{"compound": "Ga4Pd6Ba", "space_group": "P-6m2", "method": "ML-r2SCAN", "ħω_p [eV]": 3.82}
{"compound": "Pd2CSe", "space_group": "R3m", "method": "ML-r2SCAN", "ħω_p [eV]": 5.10}
{"compound": "Ag21In8Zn3Ti3Sr3", "space_group": "C2", "method": "ML-r2SCAN", "ħω_p [eV]": 2.65}
{"compound": "WMnCu2Te5", "space_group": "C2", "method": "ML-r²SCAN+rVV10", "ħω_p [eV]": 1.28}
{"compound": "Ca3La2Y3Cd2Cu4", "space_group": "P-6m2", "method": "ML-r2SCAN", "ħω_p [eV]": 2.34}
{"compound": "PuPa3O8", "space_group": "Pm-3m", "method": "ML-r²SCAN+rVV10, from the Fermi surface", "⟨ωp⟩ [eV]": 1.03}
{"compound": "Ni8Ge2S", "space_group": "Immm", "method": "ML-r2SCAN", "ħω_p [eV]": 3.38}
{"compound": "Co4Cu3RhCa2", "space_group": "P-4m2", "method": "ML-r2SCAN", "ħω_p [eV]": 3.60}
{"compound": "Rh2TaZr", "space_group": "P4/mmm", "method": "ML-r2SCAN", "ħω_p [eV]": 5.77}
{"compound": "InAu6Ge2", "space_group": "C2/m", "method": "ML-r2SCAN", "ħω_p [eV]": 5.51}
{"compound": "Pd7Cu6ZnY4", "space_group": "I4_1/amd", "method": "ML-r2SCAN", "ħω_p [eV]": 3.42}
{"compound": "Cr3Pt5", "space_group": "Cmmm", "method": "ML-r2SCAN", "ħω_p [eV]": 3.81}
{"compound": "SnNbCo2", "space_group": "I4/mmm", "method": "ML-r2SCAN", "ħω_p [eV]": 2.96}
{"compound": "La3NiAl10", "space_group": "Pmmm", "method": "ML-r2SCAN", "ħω_p [eV]": 2.91}
{"compound": "Pd5SiBi", "space_group": "P4/mmm", "method": "ML-r2SCAN", "ħω_p [eV]": 4.29}
{"compound": "NiNb8Ti2Ge6B3", "space_group": "P1", "method": "ML-r2SCAN", "ħω_p [eV]": 2.10}
{"compound": "In2Pd2La", "space_group": "P4/nmm", "method": "ML-r2SCAN", "ħω_p [eV]": 4.29}
{"compound": "Zn4Rh2Ir3", "space_group": "C2/m", "method": "ML-r²SCAN+rVV10", "ħω_p [eV]": 3.83}
{"compound": "Be4YLa2", "space_group": "Immm", "method": "ML-r2SCAN", "ħω_p [eV]": 3.36}
{"compound": "Al5CuW2", "space_group": "P4/mmm", "method": "ML-r2SCAN", "r2SCAN plasma frequency [eV]": 1.95}
{"compound": "Al6PtSr", "space_group": "P4/mmm", "method": "ML-r2SCAN", "ħω_p [eV]": 5.12}
{"compound": "In3Mn24Zr9Mg2B4", "space_group": "R3m", "method": "ML-r2SCAN", "ħω_p [eV]": 1.28}
{"compound": "Y4Ge2C", "space_group": "Cmce", "method": "ML-r2SCAN", "ħω_p [eV]": 0.89}
{"compound": "PtAu6Sn", "space_group": "P-6m2", "method": "ML-r2SCAN", "ħω_p [eV]": 5.60}